compound	space group	case	method	remark	result
DyVO4	Cmc2_1	-	ML-r2SCAN	-	hole effective mass 2.97 m_0
a-HfO2 covered by Au3Hf	-	-	ML-r2SCAN	a learned potential made the glass	unrelaxed work of separation 2.27 J m-2
DySc3Ti8Si4Pt2	C2/m	(11-1) face	ML-r2SCAN	-	surface energy per unit area 1.81 J m-2
Ni5Zn2In5	Pmn2_1	(100) face	ML-r2SCAN+rVV10	-	WF 4.45 eV
a-ZrO2 covered by crystalline MoNbN2, interfacial oxygen 2 nm⁻²	-	-	ML-r2SCAN	a learned potential made the glass	unrelaxed work of separation 3.71 J m-2
Ni3RuB4	Pm	-	ML-r2SCAN	-	electron-phonon resistivity at 300 K 28.4 uOhm cm
In0.875Ga0.125P0.4375Sb0.5625/MgS0.5Se0.375Te0.125 heterostructure, strained to InP (001)	-	-	ML-HSE06 + spin-orbit coupling	this method failed a lab check	ΔE_c (second layer relative to the first layer) 0.75 eV
amorphous SiO2/HfO2 with an oxide layer of 50% Tm and 50% In	-	-	ML-r2SCAN	a learned potential made the glass; this method failed a lab check; the HfO2 is largely crystalline	gate threshold voltage shift -0.172 V
La2Rh4Mg3	Cmce	-	ML-r2SCAN	-	ω_p 2.68 eV
orthorhombic perovskite KCaF3	-	Pr substitutional on Ca	ML-r2SCAN with HSE06 band edges	further charges may be stable; 4f levels left out	(+1/0) donor level above the valence band 8.25 eV
NiV2B4	Immm	(001) face	ML-r2SCAN	-	WF 4.88 eV
CsLaScF9	R-3	-	ML-r2SCAN	-	shear modulus 8.9 GPa
C8H24O4P2S	P42/nmc	(211) surface	ML-r2SCAN+U	-	ionization energy 5.41 eV
Al5BO5	P3	-	ML-r2SCAN	-	static k value 6.9
MoBe2	P6_3/mmc	migration of the Be vacancy, path: the easiest	ML-r2SCAN on a learned potential's paths	-	diffusion barrier 1.20 eV
ZrB2 on AlGaAs2(110)	-	-	ML-r2SCAN	-	interface energy 1.61 J m-2
melt-quenched amorphous Ti0.43Y0.21Hf0.18Nb0.18O1.985	-	-	ML-r2SCAN+rVV10	a learned potential made the glass	formation energy E_f -3.44 eV atom⁻¹
SrCaZnAs2	Cmc2_1	-	ML-HSE06 + spin-orbit coupling	-	CBM effective mass 0.30 m_0
interface between WB2 and H-terminated diamond(110)	-	-	ML-r2SCAN with HSE06 band edges	this method failed a lab check	electron barrier height 4.91 eV
La3SeS2	P-3m1	(10-12) face	ML-r2SCAN+rVV10	-	WF 2.24 eV
V5Ru4Rh	P4/mmm	-	ML-r2SCAN	-	ω_p 4.54 eV
Cu4Co3Sn	I4/mmm	(314) face	ML-r2SCAN	-	WF 4.53 eV
amorphous Fe72W17Al8Ta3 oxide	-	-	ML-r2SCAN	a learned potential made the glass	static dielectric constant 13.7
Cu2ZnSiS4(010) with a SrF2(110) overlayer	-	-	ML-r2SCAN+rVV10 with HSE06 band edges	-	ΔE_v (film relative to the substrate) -3.84 eV